These calculated values have been blurred a little, so none is exact

β-trisilicon tetranitride (space group P6₃/m, #176), diffusion of N-site C via N vacancies, net charge 0 by approximate DFT (r2SCAN) (remark: In r2SCAN a form with the empty site further from the guest, or the host further rearranged, lies up to 0.4 eV below the lowest compact form; The program warned of excitonic_instability at the lowest form or on the highest hop, so an electronic state may not be the lowest; At the highest saddle the closed shell isn't the lowest electronic state) => energy barrier for migration in at least the [0 0 1] direction 4.76 eV
bixbyite diindium trioxide (space group Ia3̄, #206), Br interstitial migration, singly negative by approximate DFT (r2SCAN) (remark: In r2SCAN a form with the displaced host atom further from the guest, or the host further rearranged, lies up to 0.3 eV below the lowest compact form) => ΔE_m for 3D migration 1.77 eV
4H-carborundum (space group P6₃mc, #186), N interstitial migration, net charge 0, unpaired electrons: 1 by approximate hybrid DFT (HSE06) => ΔE_m for migration in the (0 0 1) plane 2.35 eV
tetragonal tin(II) oxide (space group P4/nmm, #129), Ru interstitial migration, singly positive, unpaired electrons: 1 by approximate DFT (r2SCAN) (remark: The search reached its limit of time before it had tried every likely hop, so a lower path is likelier than usual) => ΔE_m for migration in the (0 0 1) plane 1.13 eV
aluminium arsenide, diffusion of Al-site Ga via Al vacancies, triply negative by approximate DFT (r2SCAN) => ΔE_m for 3D migration 2.13 eV
corundum aluminum(III) oxide (space group R3̄c, #167), diffusion of Al-site In via Al vacancies, triply negative by approximate DFT (r2SCAN) => ΔE_m for 3D migration 2.34 eV
bulk 2H-moly disulfide (space group P6₃/mmc, #194), Sn interstitial migration, doubly positive by approximate hybrid DFT (HSE06) (remark: r2SCAN's barrier changed by -0.30 eV from the smaller supercell to the larger, so it may not be converged in the cell's size) => ΔE_m for migration in the (0 0 1) plane 0.98 eV
zinc-blende boron nitride (space group F4̄3m, #216), diffusion of B-site Sn via B vacancies, doubly negative by approximate DFT (r2SCAN) => ΔE_m for 3D migration 4.75 eV
rutile tin(IV) oxide (space group P4₂/mnm, #136), Zr interstitial migration, net charge +4 by approximate DFT (r2SCAN) => barrier to migration in the [0 0 1] direction 1.28 eV
HfZrO4 (space group Pc), Mg migration by the interstitial mechanism, ordered ferroelectric, charge +2 by approximate hybrid DFT (HSE06) => barrier to migration in the [1 0 0] direction 2.01 eV
zircon-type hafnium(IV) silicate (space group I4₁/amd, #141), Co interstitial migration, singly positive, unpaired electrons: 2 by approximate DFT (r2SCAN) (remark: By the program's test, r2SCAN's top is a crossing of two electronic states, and not a smooth saddle) => barrier to migration in the [0 0 1] direction 0.65 eV
zinc telluride, Zr interstitial migration, doubly positive, unpaired electrons: 2 by approximate DFT (r2SCAN) (remark: The search reached its limit of time before it had tried every likely hop, so a lower path is likelier than usual; If the spin changes on the way, to 0 unpaired electrons, the barrier in r2SCAN could be as low as 1.25 eV) => ΔE_m for 3D migration 2.02 eV